Surrogate-model predictions

formula, theory, work of separation [J/m²]
Pm-3n V3Si(110) on Cmcm ScGe(010), ML-predicted r2SCAN+rVV10, 3.1
hexagonal Ta2GaC(0001)/trigonal Ta2C(0001) interface, ML-predicted r2SCAN+rVV10, 6.7